Estimated by a model fitted to DFT

formula	method	remark	work of separation per unit area [J/m^2]
Fm-3m Li2S(110) on Fd-3m MgAl2O4(110)	estimated r²SCAN+rVV10	-	1.26
LuMg(111) on cubic La(100)	estimated r²SCAN+rVV10	-	1.84
Te(10-10) on NaI(100)	estimated r²SCAN+rVV10	-	0.21
P6/mmm NbAu2(10-10) on I41/amd YVO4(100)	estimated r²SCAN+rVV10	this method failed a lab check: work of separation	1.88
Pt3Si(11-1) on InGaN2(010) [wurtzite (10-10)]	estimated r²SCAN+rVV10	this method failed a lab check: work of separation	2.81
Bi2O2Se(101) on Bi2O2S(110)	estimated r²SCAN+rVV10	-	1.26
WC(11-20) on YB6(111)	estimated r²SCAN+rVV10	-	3.54
SrPd5(11-21) on MoC(11-20)	estimated r²SCAN+rVV10	-	3.58
tetragonal YSi2(103) on ZrRu(110)	estimated r²SCAN+rVV10	-	3.1
Ba4As2O(001) on Gd3NbO7(010)	estimated r²SCAN+rVV10	-	1.08
P63/mmc Tc(0001) on Fm-3m Na2S(111)	estimated r²SCAN+rVV10	this method failed a lab check: work of separation	0.58
Ba4Sb2O(001) on rhombohedral Al2O3(11-23)	estimated r²SCAN+rVV10	-	1.55